Machine-learning estimates, not calculations

Q: What does ML-predicted r2SCAN+rVV10 give for P42/nmc HfO2(101) on R-3m RbErS2(0001)?
A: The work of separation is 0.27 J/m².